Surrogate-model predictions

Task: estimate the ML-HSE06 result for a complex of a Hf_Al substitution and lithium at an aluminum site in zinc-blende AlAs (remark: shallow levels aren't counted).
Answer: location of ε(0/-1) above the valence band edge 0.4 eV

Task: estimate the ML-predicted HSE06 result for the 1NN complex of Mo on the Ge sublattice with an extra Cu atom between lattice sites in α-quartz GeO2.
Answer: binding energy at E_F = mid-gap 0.11 eV

Q: What does estimated HSE06 give for Hf substituting for C paired with La replacing a C atom in C (Fd-3m) (remark: shallow levels aren't counted)?
A: The +2/+1 ionization level above the VBM is 0.34 eV.

Task: estimate the surrogate HSE06 result for Bi_int [-1] in AlN (P63mc) (wurtzite).
Answer: migration barrier 1.08 eV

Task: estimate the ML-r2SCAN result for Al interstitial with charge 0 in SiGe, ordered as zinc blende (the real alloy is random).
Answer: migration barrier 1.37 eV

Task: estimate the ML-estimated HSE06 result for a complex of substitutional As on the Ga sublattice and a Cl atom occupying an As site in zinc-blende GaAs (F-43m).
Answer: binding energy of the pair in charge state +2 1.24 eV

Q: What does estimated HSE06 give for As on Hf's site next to Lu on Hf's site in monoclinic HfO2?
A: The fixed-charge binding energy (q = 0) is 0.45 eV.

Q: What does ML-HSE06 give for a complex of a zinc atom occupying an aluminum site and an extra, interstitial nickel atom in α-Al2O3 (remark: shallow levels aren't counted)?
A: The energy of the 0/-1 transition below the conduction band bottom is 3.3 eV.

Task: estimate the estimated HSE06 result for an extra, interstitial Na atom beside Ga at a P site in zinc-blende InP (remark: shallow levels aren't counted).
Answer: 0/-1 thermodynamic level (from VBM) 0.8 eV

Task: estimate the estimated HSE06 result for an interstitial C atom immediately neighbouring As substituting for C in 4H-SiC.
Answer: binding energy (positive if they attract) (As_C(+1) + C_i(+2) → As_C–C_i(+3)) -0.77 eV

Task: estimate the ML-estimated HSE06 result for a complex of a Fe atom occupying a Ga site and a Se_O substitution in β-Ga2O3.
Answer: binding energy of the complex formed via Fe_Ga(-1) + Se_O(0) → Fe_Ga–Se_O(-1) 0.19 eV

Task: estimate the ML-estimated HSE06 result for the Mg_Zn-Mn_i pair in zinc-blende ZnSe.
Answer: neutral binding energy 0.18 eV